Values estimated by a neural network for real and hypothetical materials.

Calculations on Hf3CAl (space group Cmcm) with ML-r2SCAN meta-GGA yield a resistivity at 300 K of 30.8 μΩ cm. Calculations on PrAu2Si2 (space group #139) with ML-r2SCAN meta-GGA yield a resistivity at 300 K of 15.9 μΩ cm. With ML-r2SCAN meta-GGA, we obtain for Th4ZnAs3 (space group #65) a resistivity at 300 K of 36.0 μΩ cm. With ML-r2SCAN meta-GGA, we obtain for Sr2CuP2Pd (space group Cmcm) a resistivity at 300 K of 32.4 μΩ cm. Calculations on Ba3Nb3Zn9Ga4Au16 (space group #13) with ML-r2SCAN meta-GGA yield a resistivity at 300 K of 76 μΩ cm. With ML-r2SCAN meta-GGA, we obtain for FeCuZn6 (space group #123) a resistivity at 300 K of 15.1 μΩ cm. With ML-r2SCAN meta-GGA, we obtain for HoPd2Cu (space group #225) a resistivity at 300 K of 11.3 μΩ cm. Calculations on Ni2CuZn (space group #123) with ML-PBEsol + spin-orbit coupling yield a resistivity at 300 K of 5.0 μΩ cm.